Estimated by a model fitted to DFT

At the surrogate DFT-HSE06 level, a silver substitutional adjacent to the vacancy in Si (remark: shallow levels aren't counted) shows a transition level above valence band (0/-1) of 0.41 eV.
According to ML-predicted DFT-HSE06, arsenic incorporated on the yttrium sublattice adjacent to a fluorine interstitial in cubic Y2O3 (remark: shallow levels aren't counted) has a transition level above valence band (+1/-1) of 2.98 eV.
At the surrogate DFT-HSE06 level, arsenic incorporated on the silicon sublattice adjacent to strontium incorporated on the carbon sublattice in 4H-SiC (remark: shallow levels aren't counted) shows a transition level above valence band (+1/0) of 1.42 eV.
According to estimated DFT-HSE06, lithium incorporated on the indium sublattice adjacent to zirconium incorporated on the indium sublattice in c-In2O3 (remark: shallow levels aren't counted) has a transition level above valence band (0/-1) of 0.87 eV.
According to ML-predicted DFT-HSE06, indium incorporated on the gallium sublattice adjacent to rhenium incorporated on the gallium sublattice in GaAs (remark: shallow levels aren't counted) has a transition level above valence band (+2/+1) of 0.23 eV.
At the surrogate DFT-HSE06 level, lanthanum incorporated on the zirconium sublattice adjacent to the zirconium vacancy in baddeleyite (ZrO2) (remark: shallow levels aren't counted) shows a transition level above valence band (-1/-3) of 2.13 eV.
According to surrogate DFT-HSE06, yttrium incorporated on the zinc sublattice adjacent to interstitial zinc in zinc-blende ZnS (remark: shallow levels aren't counted) has a transition level above valence band (+3/+1) of 1.72 eV.
According to ML-predicted DFT-HSE06, fluorine incorporated on the nitrogen sublattice adjacent to the boron vacancy in h-BN (remark: shallow levels aren't counted) has a transition level above valence band (0/-1) of 2.53 eV.
At the ML-DFT-HSE06 level, Ca on Al's site next to Li on Al's site in alpha-Al2O3 [R-3c] (remark: shallow levels aren't counted) shows a transition level above valence band (-2/-3) of 2.53 eV.
At the surrogate DFT-HSE06 level, Mg on Zr's site next to a vacancy of O in HfZrO4 [Pc] (an ordered alloy) (remark: shallow levels aren't counted) shows a transition level above valence band (0/-1) of 4.41 eV.
According to ML-estimated DFT-HSE06, molybdenum incorporated on the gallium sublattice adjacent to a sodium interstitial in GaN (remark: shallow levels aren't counted) has a transition level above valence band (+3/+2) of 1.02 eV.
At the ML-estimated DFT-HSE06 level, a chromium interstitial adjacent to a hydrogen interstitial in cubic CeO2 (remark: shallow levels aren't counted) shows a transition level above valence band (+5/+4) of 1.34 eV.
At the estimated DFT-HSE06 level, manganese incorporated on the aluminum sublattice adjacent to niobium incorporated on the aluminum sublattice in AlN (remark: shallow levels aren't counted) shows a transition level above valence band (+2/+1) of 1.17 eV.
At the ML-estimated DFT-HSE06 level, B on C's site next to interstitial H in C [Fd-3m] (remark: shallow levels aren't counted) shows a transition level above valence band (0/-1) of 3.82 eV.
At the ML-predicted DFT-HSE06 level, an iron interstitial adjacent to a nickel interstitial in monoclinic HfO2 (remark: shallow levels aren't counted) shows a transition level above valence band (+3/+2) of 2.05 eV.
At the ML-predicted DFT-HSE06 level, iron incorporated on the titanium sublattice adjacent to sodium incorporated on the titanium sublattice in antiferrodistortive SrTiO3 (remark: shallow levels aren't counted) shows a transition level above valence band (-2/-4) of 1.26 eV.
According to estimated DFT-HSE06, Zn on Ge's site next to Zn on Ge's site in diamond-cubic Ge [Fd-3m] (remark: shallow levels aren't counted) has a transition level above valence band (-2/-3) of 0.49 eV.
At the surrogate DFT-HSE06 level, a fluorine interstitial adjacent to a nickel interstitial in cuprite (Cu2O) (remark: shallow levels aren't counted) shows a transition level above valence band (0/-1) of 1.39 eV.
At the ML-estimated DFT-HSE06 level, phosphorus incorporated on the tungsten sublattice adjacent to zirconium incorporated on the tungsten sublattice in tungstenite (WS2) [#194] (remark: shallow levels aren't counted) shows a transition level above valence band (-1/-2) of 0.69 eV.
According to ML-estimated DFT-HSE06, beryllium incorporated on the aluminum sublattice adjacent to titanium incorporated on the aluminum sublattice in AlAs (remark: shallow levels aren't counted) has a transition level above valence band (0/-1) of 1.35 eV.
According to ML-predicted DFT-HSE06, magnesium incorporated on the gallium sublattice adjacent to silicon incorporated on the oxygen sublattice in monoclinic Ga2O3 (remark: shallow levels aren't counted) has a transition level above valence band (-1/-2) of 3.91 eV.
At the ML-DFT-HSE06 level, Li on Si's site next to Se on O's site in α-quartz SiO2 [P3221] (remark: shallow levels aren't counted) shows a transition level above valence band (+1/0) of 2.73 eV.
According to ML-DFT-HSE06, phosphorus incorporated on the oxygen sublattice adjacent to a hydrogen interstitial in anatase (TiO2) (remark: shallow levels aren't counted) has a transition level above valence band (+8/+6) of 1.68 eV.
According to estimated DFT-HSE06, beryllium incorporated on the zinc sublattice adjacent to copper incorporated on the zinc sublattice in ZnO (remark: shallow levels aren't counted) has a transition level above valence band (+1/0) of 0.2 eV.